KNaMn2Ag2I8 (space group I-4); ML-r²SCAN+U+rVV10; valence-band hole effective mass: 2.39 m₀